# ML estimates for known or invented materials

Au1 Ca1 In1 (Pnma, orthorhombic) by ML-DFT (r2SCAN) => 33 component of the elastic stiffness tensor in Voigt notation 93 GPa